According to ML-HSE06+SOC, the Zn0.4375Mg0.5625S0.5625Se0.4375–In0.1875Al0.375Ga0.4375As heterointerface, strained to In0.375Al0.625P (001) (remark: this method failed a lab check) has a conduction band step from the first layer to the second layer of -0.1 eV.